# Approximate values from a learned model for real and hypothetical materials (not simulated directly)

When the (01-11) surface of Sr5V4O15 in P3m1 is calculated with ML-r²SCAN, the valence band maximum below the vacuum level is 5.93 eV.